Estimated by a model fitted to DFT

formula  functional  remark  work of separation [J/m²]
VB$_{2}$ (10$\bar{1}$1)/Sm$_{2}$O$_{2}$Se (01$\bar{1}$1) junction  ML-predicted r2SCAN+rVV10  this method failed a lab check: work of separation  1.2
P63/mmc Sr(10-10) on Fddd TiSi2(010)  ML-predicted r2SCAN+rVV10  -  1.9
V$_{3}$Ge (111)/HfTe$_{2}$ (0001) junction  ML-predicted r2SCAN+rVV10  -  2
P-3m1 ZrTe2(0001) on P21/m HfS3(001)  ML-predicted r2SCAN+rVV10  this method failed a lab check: work of separation  0.3
P-3m1 CaMg2Sb2(0001) on P213 ZrOS(100)  ML-predicted r2SCAN+rVV10  -  1.6
SiC$_{2}$N$_{4}$ (100)/ZnSb$_{2}$O$_{6}$ (100) junction  ML-predicted r2SCAN+rVV10  -  2
Fm-3m ZrB12(100) on I41/amd TiO2(112)  ML-predicted r2SCAN+rVV10  this method failed a lab check: work of separation  1.7
Fm-3m TiC(100) on P63/mmc WB2(0001)  ML-predicted r2SCAN+rVV10  -  4.8
P63/mmc La(0001) on Pm-3n V3Si(111)  ML-predicted r2SCAN+rVV10  -  2.9
Pm-3m SmRh(110) on Pnma SrHfO3(010)  ML-predicted r2SCAN+rVV10  this method failed a lab check: work of separation  2.1
NdCd (110)/Cu$_{3}$NbS$_{4}$ (110) junction  ML-predicted r2SCAN+rVV10  this method failed a lab check: work of separation  1.7
PtSn$_{2}$ (110)/Ti$_{6}$O (10$\bar{1}$0) junction  ML-predicted r2SCAN+rVV10  -  3.1
BaPbO$_{3}$ (100)/Ca$_{2}$Al$_{2}$O$_{5}$ (010) junction  ML-predicted r2SCAN+rVV10  -  1.8
Cu$_{3}$Sn (021)/TaIr$_{3}$ (100) junction  ML-predicted r2SCAN+rVV10  -  3.8
SrTl (111)/ferroelectric orthorhombic HfO$_{2}$ (210) junction  ML-predicted r2SCAN+rVV10  this method failed a lab check: work of separation  1.4
CuAl (11$\bar{2}$)/LaYO$_{3}$ (001) junction  ML-predicted r2SCAN+rVV10  this method failed a lab check: work of separation  1.8
LaGa$_{2}$ (10$\bar{1}$1)/SnTe (100) junction  ML-predicted r2SCAN+rVV10  this method failed a lab check: work of separation  1.1
Fd-3m TiW(100) [bcc (100)] on P4/nmm ZrSiS(001)  ML-predicted r2SCAN+rVV10  -  2.3
Os(0001) on VC(110) (rock salt structure)  ML-predicted r2SCAN+rVV10  this method has passed no lab check, and failed one on pairs that react  5.4
NdMg$_{2}$ (110)/TlBiS$_{2}$ (10$\bar{1}$4) junction  ML-predicted r2SCAN+rVV10  this method failed a lab check: work of separation  2
Cmcm BaPd(010) on P-3m1 Sc2C(01-11)  ML-predicted r2SCAN+rVV10  -  1
Pb (100)/LiOH (001) junction  ML-predicted r2SCAN+rVV10  this method failed a lab check: work of separation  0.3
AuZn (100)/BaHfN$_{2}$ (001) junction  ML-predicted r2SCAN+rVV10  this method failed a lab check: work of separation  1.2
Immm V3B4(001) on P6/mmm ThNi2(0001)  ML-predicted r2SCAN+rVV10  -  5.5